Machine-learning estimates, not calculations

{"compound": "tetragonal Ti₃Ge(101)/orthorhombic LaYO₃(110) interface", "method": "ML-estimated r²SCAN+rVV10", "remark": "this method failed a lab check: work of separation", "work of separation per unit area [J m-2]": 2.07}
{"compound": "TiSi₂(001) [Cmcm]/fcc Au(110) interface", "method": "ML-estimated r²SCAN+rVV10", "work of separation per unit area [J m-2]": 2.59}